{"formula": "Zn(0001) on SiO2(001) (α-cristobalite structure)", "xc": "ML-r2SCAN+rVV10", "remark": "this method failed a lab check", "W_sep [J/m²]": 0.98}
{"formula": "interface between Rh(001) and Ta-terminated ε-TaN-type TaN(0001)", "xc": "ML-r2SCAN+rVV10", "remark": "this method failed a lab check", "W_sep [J/m²]": 6.59}
{"formula": "interface between Pd(001) and SnO(001)", "xc": "ML-r2SCAN+rVV10", "remark": "this method failed a lab check", "W_sep [J/m²]": 2.36}
{"formula": "interface between Pd(111) and anatase-type TiO2(101)", "xc": "ML-r2SCAN+rVV10", "remark": "this method failed a lab check", "W_sep [J/m²]": 0.95}
{"formula": "interface between Pd(001) and Ti-terminated Ti2AlN(0001)", "xc": "ML-r2SCAN+rVV10", "remark": "this method failed a lab check", "W_sep [J/m²]": 5.92}
{"formula": "interface between CuPd(110) and CaMoO4(112)", "xc": "ML-r2SCAN+rVV10", "remark": "this method failed a lab check", "W_sep [J/m²]": 0.77}
{"formula": "interface between Cd(0001) and Sc-terminated ScB2(0001)", "xc": "ML-r2SCAN+rVV10", "remark": "this method failed a lab check", "W_sep [J/m²]": 2.29}
{"formula": "CuPd(110) on Nb2O5(100) (B-type pentoxide structure)", "xc": "ML-r2SCAN+rVV10", "remark": "this method failed a lab check", "W_sep [J/m²]": 1.05}
{"formula": "interface between Sb(0001) and NiSi2(110)", "xc": "ML-r2SCAN+rVV10", "remark": "this method failed a lab check", "W_sep [J/m²]": 0.74}
{"formula": "interface between CuZn(110) and LaGaO3(010)", "xc": "ML-r2SCAN+rVV10", "remark": "this method failed a lab check", "W_sep [J/m²]": 1.97}
{"formula": "Pt3Sn(111) on HfO2(001) (baddeleyite structure)", "xc": "ML-r2SCAN+rVV10", "remark": "this method failed a lab check", "W_sep [J/m²]": 1.14}
{"formula": "interface between Au(111) and Ti-terminated Ti5Si3(10−11)", "xc": "ML-r2SCAN+rVV10", "remark": "this method failed a lab check", "W_sep [J/m²]": 3.35}
{"formula": "Re(0001) on NaTaO3(001) (orthorhombic perovskite structure)", "xc": "ML-r2SCAN+rVV10", "remark": "this method failed a lab check", "W_sep [J/m²]": 1.41}
{"formula": "Ca(111) on SrHfO3(001) (orthorhombic perovskite structure)", "xc": "ML-r2SCAN+rVV10", "remark": "this method failed a lab check", "W_sep [J/m²]": 1.25}
{"formula": "interface between Cr(110) and Zr-terminated ZrB2(0001)", "xc": "ML-r2SCAN+rVV10", "remark": "this method failed a lab check", "W_sep [J/m²]": 4.30}
{"formula": "interface between Co(0001) and SrF2(111)", "xc": "ML-r2SCAN+rVV10", "remark": "this method failed a lab check", "W_sep [J/m²]": 0.50}
{"formula": "interface between In(101) and SnO2(101)", "xc": "ML-r2SCAN+rVV10", "remark": "this method failed a lab check", "W_sep [J/m²]": 1.40}
{"formula": "V(110) on B-ended VB2(0001) (aluminium diboride structure)", "xc": "ML-r2SCAN+rVV10", "remark": "this method failed a lab check", "W_sep [J/m²]": 6.27}
{"formula": "interface between Mo(110) and Ni2Si(210)", "xc": "ML-r2SCAN+rVV10", "remark": "this method failed a lab check", "W_sep [J/m²]": 4.59}
{"formula": "interface between Pt3Sn(111) and ZnTiO3(10−14)", "xc": "ML-r2SCAN+rVV10", "remark": "this method failed a lab check", "W_sep [J/m²]": 1.04}
{"formula": "interface between Pd(111) and Ta-terminated Ta2B(001)", "xc": "ML-r2SCAN+rVV10", "remark": "this method failed a lab check", "W_sep [J/m²]": 5.52}
{"formula": "interface between K(110) and Ta2O5(110)", "xc": "ML-r2SCAN+rVV10", "remark": "this method failed a lab check", "W_sep [J/m²]": 1.00}
{"formula": "interface between CoAl(110) and LaOCl(001)", "xc": "ML-r2SCAN+rVV10", "remark": "this method failed a lab check", "W_sep [J/m²]": 0.35}
{"formula": "interface between In(101) and Ti2N(101)", "xc": "ML-r2SCAN+rVV10", "remark": "this method failed a lab check", "W_sep [J/m²]": 2.33}
{"formula": "interface between Re(0001) and ThO2(110)", "xc": "ML-r2SCAN+rVV10", "remark": "this method failed a lab check", "W_sep [J/m²]": 1.23}
{"formula": "interface between Pd(001) and ZnO(10−10)", "xc": "ML-r2SCAN+rVV10", "remark": "this method failed a lab check", "W_sep [J/m²]": 1.83}
{"formula": "interface between K(110) and SnO2-terminated BaSnO3(001)", "xc": "ML-r2SCAN+rVV10", "remark": "this method failed a lab check", "W_sep [J/m²]": 1.39}
{"formula": "Zr(0001) on ZrN(001) (rock salt structure)", "xc": "ML-r2SCAN+rVV10", "remark": "this method failed a lab check", "W_sep [J/m²]": 3.00}
{"formula": "interface between W(110) and Li-terminated LiAlO2(101)", "xc": "ML-r2SCAN+rVV10", "remark": "this method failed a lab check", "W_sep [J/m²]": 1.10}
{"formula": "interface between Mo(110) and Ti-terminated PbTiO3(100)", "xc": "ML-r2SCAN+rVV10", "remark": "this method failed a lab check", "W_sep [J/m²]": 2.24}
{"formula": "Rh(111) on MoB(112) (α-MoB structure)", "xc": "ML-r2SCAN+rVV10", "remark": "this method failed a lab check", "W_sep [J/m²]": 4.86}
{"formula": "interface between Os(0001) and Ta2O5(110)", "xc": "ML-r2SCAN+rVV10", "remark": "this method failed a lab check", "W_sep [J/m²]": 1.40}